ML-r2SCAN meta-GGA predicts that tetragonal Ca$_2$Ag$_3$Ga$_4$Sn [P-4m2] has an imaginary part of the dielectric function at 633 nm of 17.1.